# Output of a DFT surrogate for possibly hypothetical materials (not simulated directly)

A Si-for-Al substitution in Al$_{2}$CS (P$\bar{4}$m2) was studied in ML-HSE (remark: further charges may be stable), where its (0/+1) donor level above the valence band equals 1.12 eV.
Within ML-HSE, Co on Li's site in Li2O (Pn-3m) (remark: further charges may be stable) is found to have a (0/+1) donor level above the valence band of 3.65 eV.